# Estimates from a network trained on simulations for known or invented materials (not simulated directly)

orthorhombic Co4 Fe1 Ni3 in Pmmm; ML-r²SCAN; plasma energy ħω_p: 6.57 eV
a-Al-Sr-O-N (cation ratio Al:Sr = 79:21, N/(N+O) = 0.12); ML-r²SCAN (remark: a learned potential made the glass); estimated band gap E$_{g}$ including band-tail states: 3.23 eV